Q: What does ML-r2SCAN give for In$_5$Cu$_4$Mn [P4/mmm, tetragonal]?
A: The bulk modulus K is 86 GPa.

Q: What does ML-r2SCAN give for Y3TaNb2C6 [C2/m]?
A: The bulk modulus K is 213 GPa.

Q: What does ML-r2SCAN give for PtP$_{24}$S$_{49}$ [Cm, monoclinic]?
A: The bulk modulus K is 13.4 GPa.

Q: What does ML-r2SCAN give for Zr$_2$Sc$_3$CN$_4$ [R$\bar{3}$m, rhombohedral]?
A: The bulk modulus K is 226 GPa.

Q: What does ML-r2SCAN give for Rh$_3$Ru$_2$FeZrZnB$_2$ [P2/m, monoclinic]?
A: The bulk modulus K is 234 GPa.

Task: estimate the ML-r2SCAN+rVV10 result for Co$_4$Y$_3$Si$_4$ [Immm, orthorhombic].
Answer: bulk modulus K 125 GPa

Task: estimate the ML-r2SCAN+U result for LaCu2Cl3 [C2/m].
Answer: bulk modulus K 19.7 GPa

Q: What does ML-LDA give for AlPtBa$_3$ [Cmmm, orthorhombic]?
A: The bulk modulus K is 21.2 GPa.

Task: estimate the ML-r2SCAN result for Ga$_9$In$_2$Nb$_{12}$Y$_{12}$Te$_{19}$ [I4/mmm, tetragonal].
Answer: bulk modulus K 67 GPa

Task: estimate the ML-PBEsol result for CuTiMg$_{14}$ [P$\bar{6}$m2, hexagonal].
Answer: bulk modulus K 43.5 GPa

Task: estimate the ML-r2SCAN result for Mg$_5$Li$_{10}$Ge$_4$SiO$_{20}$ [I$\bar{4}$, tetragonal].
Answer: bulk modulus K 89 GPa

Task: estimate the ML-r2SCAN+rVV10 result for SeBiS$_2$ [I$\bar{4}$2d, tetragonal].
Answer: bulk modulus K 25.5 GPa